Crystal; Functional; Result
In0.6875Al0.125Ga0.1875Sb–In0.0625Ga0.9375As0.875P0.125 heterointerface, pseudomorphic on GaAs(001); ML-HSE06 with spin–orbit coupling; predicted E_g(In0.0625Ga0.9375As0.875P0.125) 1.27 eV
InGaAs (In content 12.5%)–GaAsP (P content 56.25%) heterointerface, pseudomorphic on GaAs0.125P0.875(110); ML-HSE06 with spin–orbit coupling; predicted E_g(GaAs0.4375P0.5625) 1.79 eV
InGaSb (In content 62.5%)–InAlSb (In content 25%) heterointerface, pseudomorphic on Al0.3125Ga0.6875Sb(110); ML-HSE06 with spin–orbit coupling; predicted E_g(In0.25Al0.75Sb) 1.21 eV
GaSb–AlAsSb (Sb content 37.5%) heterointerface, pseudomorphic on InP(001); ML-HSE06 with spin–orbit coupling; predicted E_g(AlAs0.625Sb0.375) 1.52 eV
SiGe (Ge content 90.625%)–In0.5625Al0.4375As0.3125P0.6875 heterointerface, pseudomorphic on GaAs(110); ML-HSE06 with spin–orbit coupling; predicted E_g(In0.5625Al0.4375As0.3125P0.6875) 1.80 eV
InGaP (In content 31.25%)–AlGaAs (Al content 50%) heterointerface, pseudomorphic on GaP(001); ML-HSE06 with spin–orbit coupling; predicted E_g(Al0.5Ga0.5As) 1.51 eV
In0.8125Al0.1875As0.4375P0.5625/In0.625Al0.375As0.25P0.75 on InP(001); ML-HSE06 with spin–orbit coupling; predicted E_g(In0.625Al0.375As0.25P0.75) 1.75 eV
InAlAs (In content 93.75%)–AlSb heterointerface, pseudomorphic on GaSb(001); ML-HSE06 with spin–orbit coupling; predicted E_g(AlSb) 1.45 eV
In0.1875Al0.6875Ga0.125N–AlGaN (Al content 6.25%) heterointerface, pseudomorphic on GaN(0001); ML-HSE06 with spin–orbit coupling; predicted E_g(Al0.0625Ga0.9375N) 3.39 eV
GaAs/Hg0.4375Zn0.5625S on GaP0.3125Sb0.6875(001); ML-HSE06 with spin–orbit coupling; predicted E_g(Hg0.4375Zn0.5625S) 1.31 eV
Al0.3125Ga0.6875As0.8125P0.1875/AlAs on AlAs0.5625P0.4375(001); ML-HSE06 with spin–orbit coupling; predicted E_g(AlAs) 1.85 eV
InAlSb (In content 25%)–In0.1875Al0.8125As0.25Sb0.75 heterointerface, pseudomorphic on MgSe0.3125Te0.6875(001); ML-HSE06 with spin–orbit coupling; predicted E_g(In0.1875Al0.8125As0.25Sb0.75) 1.28 eV
ZnCdSe (Zn content 25%)–MgSSe (Se content 37.5%) heterointerface, pseudomorphic on Zn0.25Cd0.75Se(001); ML-HSE06 with spin–orbit coupling; predicted E_g(MgS0.625Se0.375) 3.69 eV
AlGaAs (Al content 81.25%)–Hg0.25Cd0.25Mg0.5S0.4375Se0.5625 heterointerface, pseudomorphic on InP(001); ML-HSE06 with spin–orbit coupling; predicted E_g(Hg0.25Cd0.25Mg0.5S0.4375Se0.5625) 2.00 eV
Zn0.5625Mg0.4375S0.75Te0.25–Zn0.4375Mg0.5625S0.9375Te0.0625 heterointerface, pseudomorphic on GaAs(110); ML-HSE06 with spin–orbit coupling; predicted E_g(Zn0.4375Mg0.5625S0.9375Te0.0625) 3.10 eV
InGaP (In content 31.25%)–AlGaAs (Al content 62.5%) heterointerface, pseudomorphic on AlAs(001); ML-HSE06 with spin–orbit coupling; predicted E_g(Al0.625Ga0.375As) 1.97 eV